Values estimated by a neural network for real and hypothetical materials (not first-principles results)

With ML-r2SCAN meta-GGA, we obtain for Sr₃Cd on a-HfO₂ (remark: a learned potential made the glass) an ideal work of separation with unrelaxed surfaces of 2.47 J m-2.

Calculations on Ba₂Sn₂Sb₃P (space group C2) with ML-r2SCAN meta-GGA yield a r2SCAN-calculated ε_inf of 12.6.